Estimated by a model fitted to DFT

crystal	theory	remark	work of separation W_sep [J m-2]
I4/mcm Ta2Ni(110) on F-43m BAs(110)	ML-r2SCAN+rVV10	this method failed a lab check: work of separation	3.7
film of Re(0001) on TiSi-terminated Mn5Si3-type Ti5Si3(0001)	ML-r2SCAN+rVV10	this method has passed no lab check, and failed one on pairs that react	4.9
film of RuAl(100) on Mo2C(101)	ML-r2SCAN+rVV10	-	6.1
I4/mmm In(101) on Cmcm ScGe2(021)	ML-r2SCAN+rVV10	-	1.3
film of bcc W(110) on Ru4Si3(001)	ML-r2SCAN+rVV10	-	4.9
I4/mmm ZrAl3(101) on I4/mcm SrS2(112)	ML-r2SCAN+rVV10	this method failed a lab check: work of separation	1.8
film of LaGa2(0001) on HoTl(110)	ML-r2SCAN+rVV10	-	2.2
film of Pt3Si(11-1) on Cr2AlC(0001)	ML-r2SCAN+rVV10	-	5
film of Nb2C(100) on Pt2Ge(10-11)	ML-r2SCAN+rVV10	-	4.1
Cmmm Nb5B6(010) on Fm-3m Xe(110)	ML-r2SCAN+rVV10	this method failed a lab check: work of separation	0.4
film of Ru(10-10) on LaMg3(110)	ML-r2SCAN+rVV10	-	3.6
film of cubic CdSe(110) on SiSe2(010)	ML-r2SCAN+rVV10	-	0.2
film of Rb2PtC2(11-20) on BaI2(001)	ML-r2SCAN+rVV10	-	0.9
film of Ta2N(0001) on Ti2AlN(0001)	ML-r2SCAN+rVV10	-	6.8
film of CoGe2(110) on CuAu(110)	ML-r2SCAN+rVV10	-	2.6
Cccm SrGa2Te4(110) on F-43m BAs(111)B	ML-r2SCAN+rVV10	-	1.1